Estimated by a model fitted to DFT

RuAl(110) on Li2CO3(001) (zabuyelite structure) / ML-r2SCAN+rVV10 (remark: this method failed a lab check: a work of adhesion's change between two substrates) / ideal work of separation (W<sub>sep</sub>): 0.39 J/m^2
Sn (110) [I4<sub>1</sub>/amd] on a NaErS<sub>2</sub> (0001) [R-3m] substrate / ML-r2SCAN+rVV10 (remark: this method failed a lab check: work of separation) / separation work: 0.34 J/m^2
I4/mcm Mo5Ge3(110) on P63/mmc AgCoO2(0001) / ML-r2SCAN+rVV10 (remark: this method failed a lab check: work of separation) / separation work: 2.5 J/m^2
HfS<sub>2</sub> (0001) [P-3m1] on a MoS<sub>2</sub> (0001) [P6<sub>3</sub>/mmc] substrate / ML-r2SCAN+rVV10 / separation work: 0.28 J/m^2